Crystal & Symmetry & Case & Method & Ionization energy [eV] \\
\hline
monoclinic Sc$_{2}$CoCrO$_{6}$ (scandium cobalt chromium oxide) & No. 3 & (10$\bar{2}$) slab, from the bulk band edges & ML-hybrid DFT (HSE06) & 6.60 \\
orthorhombic Bi$_{2}$S$_{3}$ (bismuth sulfide) & No. 51 & (100) slab, from the bulk band edges & ML-r²SCAN+rVV10 & 5.67 \\
Ba3RaO8 & P-421c & (101) surface, from the bulk band edges & ML-DFT (r2SCAN) & 3.55 \\
monoclinic C$_{5}$H$_{3}$N$_{3}$O$_{2}$ & No. 14 & (111) slab, from the bulk band edges & ML-hybrid DFT (HSE06) & 7.01 \\
P8Se3S9 & P-1 & (01-1) surface, from the bulk band edges & ML-hybrid DFT (HSE06) & 6.35 \\
monoclinic LaOF & No. 14 & (110) slab, from the bulk band edges & ML-DFT (r2SCAN) & 5.14 \\
monoclinic Ag$_{6}$Ba$_{3}$ClF$_{11}$ & No. 11 & (012) slab, from the bulk band edges & ML-hybrid DFT (HSE06) & 6.34 \\
Mg2CuO3 & Immm & (101) surface, from the bulk band edges & ML-hybrid DFT (HSE06) & 4.96 \\